Estimates, from a fitted model

# ML-estimated band gap [eV]; ML-estimated Debye temperature [K]; ML-estimated static dielectric constant; ML-estimated compression modulus [GPa]; ML-estimated highest phonon frequency [cm⁻¹]
EuCdSnSe4 is 1.93 177 12.6 35.2 228
TaFeAs is 0.79 362 31.8 191 297
Br3RbSn is 2.20 135 22.1 16.0 124
Al0.9In0.1N is 4.96 820 9.7 193 795
Li2MgSi3S8 is 3.95 352 7.9 38.3 590
Y0.06Er1.94Si2O7 is 7.10 495 8.5 158 1066
Cd0.3Zn0.7SnSb2 is 0.27 226 18.0 52 203
GdMgAgP2 is 1.05 304 22.3 68 328
SrPr0.3La0.7CoO4 (space group I4/mmm) is 1.65 421 23.0 133 693
Cr0.08In0.92GaCuS3.5 is 1.95 285 10.1 59 375
MgZrGe3O9 is 5.67 501 9.4 142 930
EuPrCuS2.94Se0.06 is 1.74 270 15.8 59 292
AlBiTeSe6 is 1.11 177 33.5 31.0 347
Ba0.96Sr0.04ZrO3 is 4.89 539 51 155 598
Cd0.93Cu0.07S is 2.20 220 10.6 60 305
Na4Al4Ge19 is 0.77 285 18.7 50.0 334
AgBO2 is 3.00 280 7.5 65 1393
AgInGeSe4 is 1.69 187 10.8 33.8 276
Bi0.1Sb1.9O3 is 3.10 259 17.0 34.6 720
Bi0.72Dy0.28VO4 is 2.62 326 28.5 90 914
BiOBr0.4I0.6 (space group P4/nmm) is 1.83 157 38.8 40.7 471
MgLa2O3Se is 3.66 365 17.8 97 537
In2Pt2Se7 is 1.03 197 18.4 41.9 230
In3SiAg3Se8 is 1.63 175 11.3 37.7 425
Ho0.75Dy0.25ClO is 5.60 309 13.0 88 551
NaAl2AgS4 is 3.36 277 7.3 49.0 464
La0.99Ce0.01I3 is 3.26 144 11.0 24.4 141
ErAlO3 is 7.85 598 15.6 211 729
Na2La6Cr2Si3S19 is 1.92 291 14.6 58 555
CdCuSmSe3 is 1.70 208 15.1 52 198
Na5InPd2Se6 is 1.57 196 11.0 30.8 265
La2PbO4 is 3.47 262 32.0 64 540